AlAs/In0.8125Al0.0625Ga0.125As0.5P0.5 on In0.375Al0.625As(001) was studied in ML-HSE06 + SOC (remark: this method failed a lab check), where its Ev(AlAs) - Ev(In0.8125Al0.0625Ga0.125As0.5P0.5) equals -0.3 eV. In0.0625Al0.6875Ga0.25Sb/GaAs0.125Sb0.875 on GaSb(110) was studied in ML-HSE06 + SOC (remark: this method failed a lab check), where its Ev(In0.0625Al0.6875Ga0.25Sb) - Ev(GaAs0.125Sb0.875) equals -0.2 eV. Within ML-HSE06 + SOC, the In0.125Al0.5Ga0.375N/GaN interface, strained to Al0.1875Ga0.8125N (0001) (remark: this method failed a lab check) is found to have an Ev(In0.125Al0.5Ga0.375N) - Ev(GaN) of -0.2 eV. the Ge0.875Si0.125/InSb0.25As0.75 interface, strained to In0.25Ga0.75As (001) was studied in ML-HSE06 + SOC (remark: this method failed a lab check), where its Ev(Si0.125Ge0.875) - Ev(InAs0.75Sb0.25) equals -0.1 eV. Within ML-HSE06 + SOC, the In0.1875Al0.125Ga0.6875As0.625P0.375/Al0.6875Ga0.3125As0.4375P0.5625 interface, strained to GaAs0.8125P0.1875 (001) (remark: this method failed a lab check) is found to have an Ev(In0.1875Al0.125Ga0.6875As0.625P0.375) - Ev(Al0.6875Ga0.3125As0.4375P0.5625) of 0.4 eV. the InP/Ga0.5625In0.4375Sb interface, strained to In0.25Al0.75As (001) was studied in ML-HSE06 + SOC (remark: this method failed a lab check), where its Ev(InP) - Ev(In0.4375Ga0.5625Sb) equals -1.5 eV. Within ML-HSE06 + SOC, the AlSb/Al0.1875In0.8125As interface, strained to InP (001) (remark: this method failed a lab check) is found to have an Ev(AlSb) - Ev(In0.8125Al0.1875As) of 0.5 eV. Within ML-HSE06 + SOC, GaAs0.9375P0.0625/In0.5625Al0.4375As on GaAs(001) (remark: this method failed a lab check) is found to have an Ev(GaAs0.9375P0.0625) - Ev(In0.5625Al0.4375As) of 0.0 eV. the Al0.875Ga0.125As0.0625Sb0.9375/InP0.5625As0.4375 interface, strained to GaAs (110) was studied in ML-HSE06 + SOC (remark: this method failed a lab check), where its Ev(Al0.875Ga0.125As0.0625Sb0.9375) - Ev(InAs0.4375P0.5625) equals 0.7 eV. the ZnO/Ga0.1875Al0.8125N interface, strained to ZnO (0001) was studied in ML-HSE06 + SOC (remark: this method failed a lab check), where its Ev(ZnO) - Ev(Al0.8125Ga0.1875N) equals 0.4 eV. Within ML-HSE06 + SOC, InAs/Al0.5Ga0.5As on In0.25Al0.75As(001) (remark: this method failed a lab check) is found to have an Ev(InAs) - Ev(Al0.5Ga0.5As) of 0.4 eV. the Hg0.25Mg0.75S0.0625Se0.9375/In0.5Al0.4375Ga0.0625P0.8125Sb0.1875 interface, strained to Zn0.1875Mg0.8125Se (110) was studied in ML-HSE06 + SOC (remark: this method failed a lab check), where its Ev(Hg0.25Mg0.75S0.0625Se0.9375) - Ev(In0.5Al0.4375Ga0.0625P0.8125Sb0.1875) equals -1.0 eV.